Machine-learning estimates, not calculations

* pyrochlore calcium pyrotantalate (110)/orthorhombic strontium stannate (001): ML-r2SCAN+rVV10 separation work 1.1 J m-2
* orthorhombic germanium monosulfide (100)/rhombohedral RbTmO2 (0001): ML-r2SCAN+rVV10 separation work 0.3 J m-2